Rough figures, taken from calculations and perturbed at random.

The approximate HSE value of the top of the highest hop in which the guest moves for V_Hf-mediated Sc_Hf diffusion in HfO2 (Pca21, #29, polar orthorhombic, 5- charge state) (remark: The guest and the vacancy have formal charges of one sign, so they may repel, and be kept together only by the definition; The r2SCAN search in 96 sites also met a path whose top is at only about 2.2 eV) is about 2.35 eV.
For a system consisting of a complex of an aluminum-on-silicon substitution and a hafnium-on-silicon substitution in β-Si3N4 (remark: some electrons of Al_Si–Hf_Si(-2) may be the host's own; some electrons of Al_Si–Hf_Si(-3) may be the host's own), the approximate HSE transition level below conduction band (-2/-3) is about 0.6 eV.
With the approximate HSE functional, the transition level above valence band (0/-1) for a complex of an arsenic-on-nitrogen substitution and a cadmium-on-gallium substitution in wurtzite GaN (remark: As_N–Cd_Ga can rearrange into a lower defect) works out to 1.15 eV.
We consider V_Ir-mediated Ru_Ir diffusion in Ir (Fm-3m, #225, fcc), for which the approximate r²SCAN activation energy of diffusion is 4.3 eV.
Checked the approximate r²SCAN energy relative to the main interface site (as an interstitial, in the interior of Si) for an interstitial oxygen impurity at the film-substrate interface of Si0.5Ge0.5 on Si(110) (1.19×10¹⁴ per cm²) (remark: the alloy is an ordered stand-in) and got about 0.20 eV.
Property: segregation energy (from the interior of Si0.75Ge0.25); system: In replacing Ge or Si at the interface between Si0.75Ge0.25 and the Si(110) substrate (0.6×10¹⁴ per cm²) (remark: the alloy is an ordered stand-in); approximate r²SCAN value: about 0.05 eV.
In approximate r²SCAN, the segregation energy (from the interior of Si0.5Ge0.5) associated with S in place of Ge or Si at the interface of Si0.5Ge0.5 on Si(110) (1.19×10¹⁴ per cm²) (remark: the alloy is an ordered stand-in) is 0.0 eV.
Approximate r²SCAN+rVV10 with HSE06 band edges predicts the conduction offset (film less substrate) for Al2O3(100) (C2/m) on InGaP2(001) (P-4m2) [zincblende (100)] to be 1.41 eV.
The conduction offset (film less substrate) that approximate r²SCAN+rVV10 with HSE06 band edges assigns to CdS(100) (F-43m) on BaO2(001) (I4/mmm) is -0.94 eV.
The approximate HSE energy relative to the main interface site (in place of Ga, in the first atomic layer of GaAs) for Cd replacing Al or Ga at the interface of Al0.25Ga0.75As grown on GaAs(001) (1.56×10¹⁴ per cm²) is 0.06 eV.
